amorphous SiMgAlTiON (17.4 at.% Si, 12 at.% Mg, 8.7 at.% Al, 3.3 at.% Ti, 42.1 at.% O and 16.4 at.% N) by ML-r²SCAN (remark: a learned potential made the glass) → predicted bandgap with tail states 2.51 eV
MoK2Se4 (#62), (210) facet by ML-r2SCAN+rVV10 → γ_surf 0.27 J m-2
HfZnCdS4 (#74), (013) facet, from the bulk band edges by ML-HSE → ionization potential 6.17 eV
BiZr on amorphous HfO2 by ML-r²SCAN (remark: a learned potential made the glass) → W_sep (unrelaxed) 1.39 J m-2
Nb5ZrC4 (#12), (20-1) facet by ML-r²SCAN → WF 3.51 eV
amorphous SiAlBBaON (23.3 at.% Si, 10.8 at.% Al, 4.2 at.% B, 3.3 at.% Ba, 30.4 at.% O and 28 at.% N) by ML-r2SCAN with HSE06's shift (remark: a learned potential made the glass; this method failed a lab check) → predicted Tauc gap energy ET 4.98 eV
junction between GaSb0.6875P0.3125 and Al0.625In0.375As on GaSb(001) by ML-HSE06+SOC (remark: this method failed a lab check) → Ec(In0.375Al0.625As) - Ec(GaP0.3125Sb0.6875) 0.10 eV
Zr2Be3O7 (#113) by ML-r²SCAN → electronic dielectric permittivity εel (r2SCAN meta-GGA) 4.16
amorphous indium silicon oxide (In0.6Si0.4O1.7) by ML-r2SCAN+rVV10 (remark: a learned potential made the glass) → mass density ρm 5.05 g/cm3
Ru (10-11) on CdO (100) by ML-r2SCAN+rVV10 (remark: this method failed a lab check) → interface separation energy 1.98 J m-2
amorphous hafnium yttrium aluminum oxide (Hf0.77Y0.19Al0.04O1.885) by ML-r2SCAN+rVV10 (remark: a learned potential made the glass) → Young's modulus (Y) 143 GPa
amorphous Al37Cr33Ta30 oxide by ML-r2SCAN+rVV10 (remark: a learned potential made the glass) → mass density ρm 5.21 g/cm3
amorphous Te-Sb-Si (18 at.% Sb and 11 at.% Si, balance Te) by ML-r2SCAN+D3 (remark: a learned potential made the glass) → formation energy per atom 0.03 eV per atom
HfBa3Se5 (#225) by ML-r2SCANh → formation enthalpy -2.10 eV per atom
MoTa4S10 (#8), (001) facet by ML-RPBE → RPBE adsorption energy of H -0.01 eV
W3InLaO12 (#8), W_i center by ML-r2SCAN with HSE06 band edges (remark: further charges may be stable) → trap level Et − Ev (0/+) 4.29 eV
O impurity in Ta at T = 550 K by ML-r²SCAN → grain boundary segregation free energy -1.39 eV
amorphous Ti2Y2O7 on Si3Ge by ML-r2SCAN with hybrid band edges (remark: a learned potential made the glass; this method failed a lab check) → Ec(Ti2Y2O7) - Ec(Si3Ge) 1.06 eV
In3NbMg2 (#65), (100) facet by ML-r²SCAN → E_ads(O) from r2SCAN -1.85 eV
BaSr2Mg6N6 (P-31m) by ML-r2SCAN+rVV10 → predicted E_gap 1.98 eV
film of Rh (001) on polar orthorhombic hafnia-type ZrO2 (110) by ML-r2SCAN+rVV10 with HSE06 band edges → ΦBn 2.59 eV
Sn2AgTlBr6 (#1) by ML-r2SCAN+rVV10 → predicted E_gap 2.69 eV
ZnAgSrGe2 (#119) by ML-r²SCAN → plasma frequency ωp 4.71 eV
Mg6CoAs2Pd8Au5 (#8) by ML-r²SCAN → formation enthalpy -0.50 eV per atom